Surrogate-model predictions

HfO2 (Pca21), F occupying one O site and a single Mo atom replacing Hf side by side by estimated HSE06 → charge-conserving binding energy for F_O(+1) + Mo_Hf(+1) → F_O–Mo_Hf(+2) -0.14 eV